Y2Cu2O5 [Pna21]; ML-r2SCAN meta-GGA; effective hole mass: 13.4 mₑ
film of Ni(111) on rock salt-structured TaC(001); ML-r²SCAN+rVV10 (remark: this method failed a lab check); W_sep: 3.42 J/m²